Approximate values from a learned model for possibly hypothetical materials (not calculations).

With ML-r2SCAN with hybrid band edges, we obtain for amorphous Sn0.9Si0.1O1.22N0.52 on 4H-SiC (remark: a learned potential made the glass; this method failed a lab check) an electron barrier of -1.3 eV. With ML-r2SCAN with hybrid band edges, we obtain for the amorphous Y0.6Al0.4O1.09N0.27/Ga2AsSb insulator-semiconductor interface (remark: a learned potential made the glass; this method failed a lab check) an electron barrier of 2.2 eV. With ML-r2SCAN with hybrid band edges, we obtain for the amorphous Y0.7La0.3O0.91P0.39/GaN insulator-semiconductor interface (remark: a learned potential made the glass; this method failed a lab check) an electron barrier of 1.0 eV. Calculations on amorphous AlBO3 on monolayer WS2 with ML-r2SCAN with hybrid band edges (remark: a learned potential made the glass; this method failed a lab check) yield an electron barrier of 2.4 eV. With ML-r2SCAN with hybrid band edges, we obtain for the amorphous GaSmO3/InGaAs2 insulator-semiconductor interface (remark: a learned potential made the glass; this method failed a lab check; 4f levels left out) an electron barrier of 2.0 eV. Calculations on the amorphous La0.5Y0.5O1.29N0.14/GaN insulator-semiconductor interface with ML-r2SCAN with hybrid band edges (remark: a learned potential made the glass; this method failed a lab check) yield an electron barrier of 1.3 eV. With ML-r2SCAN with hybrid band edges, we obtain for amorphous Ba0.8Si0.2O1.2 on InAs (remark: a learned potential made the glass; this method failed a lab check) an electron barrier of 2.9 eV. With ML-r2SCAN with hybrid band edges, we obtain for amorphous TmTaO4 on 4H-SiC (remark: a learned potential made the glass; this method failed a lab check; 4f levels left out) an electron barrier of 0.3 eV. With ML-r2SCAN with hybrid band edges, we obtain for amorphous Ti0.9Ge0.1O2 on 4H-SiC (remark: a learned potential made the glass; this method failed a lab check) an electron barrier of -0.2 eV. Calculations on the amorphous Hf0.6Si0.4O2/InAlAs2 insulator-semiconductor interface with ML-r2SCAN with hybrid band edges (remark: a learned potential made the glass; this method failed a lab check) yield an electron barrier of 2.3 eV. Calculations on the amorphous La0.8B0.2O1.29N0.14/4H-SiC insulator-semiconductor interface with ML-r2SCAN with hybrid band edges (remark: a learned potential made the glass; this method failed a lab check) yield an electron barrier of 0.4 eV. Calculations on the amorphous Y2O3/Ge7Sn insulator-semiconductor interface with ML-r2SCAN with hybrid band edges (remark: a learned potential made the glass; this method failed a lab check) yield an electron barrier of 2.8 eV. Calculations on amorphous Hf0.5Sn0.5O1.22N0.52 on GaN with ML-r2SCAN with hybrid band edges (remark: a learned potential made the glass; this method failed a lab check) yield an electron barrier of -0.2 eV. With ML-r2SCAN with hybrid band edges, we obtain for the amorphous Si0.7Mg0.3O1.7/GaN insulator-semiconductor interface (remark: a learned potential made the glass; this method failed a lab check) an electron barrier of 3.6 eV. Calculations on amorphous Tm2O3 on GaSb with ML-r2SCAN with hybrid band edges (remark: a learned potential made the glass; this method failed a lab check; 4f levels left out) yield an electron barrier of 2.1 eV. With ML-r2SCAN with hybrid band edges, we obtain for the amorphous Ba0.9Zr0.1O1.1/WS2 monolayer insulator-semiconductor interface (remark: a learned potential made the glass; this method failed a lab check) an electron barrier of 2.7 eV. With ML-r2SCAN with hybrid band edges, we obtain for the amorphous Hf0.9Al0.1Se1.19N0.51/4H-SiC insulator-semiconductor interface (remark: a learned potential made the glass; this method failed a lab check) an electron barrier of 0.2 eV. With ML-r2SCAN with hybrid band edges, we obtain for amorphous Ti2Lu2O7 on Ge (remark: a learned potential made the glass; this method failed a lab check) an electron barrier of 1.9 eV. Calculations on the amorphous Zn0.7Zr0.3O1.3/WSe2 monolayer insulator-semiconductor interface with ML-r2SCAN with hybrid band edges (remark: a learned potential made the glass; this method failed a lab check) yield an electron barrier of 0.6 eV. Calculations on the amorphous Al0.7Nb0.3O1.8/GaN insulator-semiconductor interface with ML-r2SCAN with hybrid band edges (remark: a learned potential made the glass; this method failed a lab check) yield an electron barrier of 1.7 eV. With ML-r2SCAN with hybrid band edges, we obtain for the amorphous Zn0.9Hf0.1O0.67N0.29/Ge insulator-semiconductor interface (remark: a learned potential made the glass; this method failed a lab check) an electron barrier of 0.2 eV. With ML-r2SCAN with hybrid band edges, we obtain for the amorphous Al0.7N0.3O1.8/WS2 monolayer insulator-semiconductor interface (remark: a learned potential made the glass; this method failed a lab check) an electron barrier of 1.3 eV. Calculations on the amorphous Sr0.8Si0.2O1.2/Ge insulator-semiconductor interface with ML-r2SCAN with hybrid band edges (remark: a learned potential made the glass; this method failed a lab check) yield an electron barrier of 2.4 eV. Calculations on the amorphous Be0.9Si0.1O1.1/MoS2 monolayer insulator-semiconductor interface with ML-r2SCAN with hybrid band edges (remark: a learned potential made the glass; this method failed a lab check) yield an electron barrier of 3.7 eV. With ML-r2SCAN with hybrid band edges, we obtain for amorphous P0.7Hf0.3O1N0.43 on GaN (remark: a learned potential made the glass; this method failed a lab check) an electron barrier of 3.2 eV. With ML-r2SCAN with hybrid band edges, we obtain for amorphous Y0.7Ba0.3O0.82N0.35 on monolayer MoSe2 (remark: a learned potential made the glass; this method failed a lab check) an electron barrier of 2.0 eV. Calculations on the amorphous Si0.8La0.2O1.9/GaN insulator-semiconductor interface with ML-r2SCAN with hybrid band edges (remark: a learned potential made the glass; this method failed a lab check) yield an electron barrier of 3.6 eV. With ML-r2SCAN with hybrid band edges, we obtain for amorphous Ba0.8Mg0.2O1 on GaN (remark: a learned potential made the glass; this method failed a lab check) an electron barrier of 0.9 eV. With ML-r2SCAN with hybrid band edges, we obtain for amorphous Si0.7Fe0.3O1.13N0.48 on GaN (remark: a learned potential made the glass; this method failed a lab check) an electron barrier of 2.4 eV. Calculations on amorphous Si0.9P0.1O2.05 on Si with ML-r2SCAN with hybrid band edges (remark: a learned potential made the glass; this method failed a lab check) yield an electron barrier of 3.2 eV. Calculations on the amorphous Y2Si2O7/4H-SiC insulator-semiconductor interface with ML-r2SCAN with hybrid band edges (remark: a learned potential made the glass; this method failed a lab check) yield an electron barrier of 1.6 eV.